Surrogate-model predictions

| Formula | Theory | Remark | W_sep [J/m2] |
|---|---|---|---|
| P-3m1 Ag2F(01-11) on F-43m ScAuSn(110) | ML-estimated r²SCAN+rVV10 | this method failed a lab check: work of separation | 2.56 |